A fitted model's guesses for materials that may not exist (not first-principles results):

compound; space group; case; functional; remark; midgap formation energy [eV]
Cs3BSe3; R-3c; Cs vacancy, in the growth that favours it most; ML-r²SCAN with HSE06 band edges; further charges may be stable; 0.2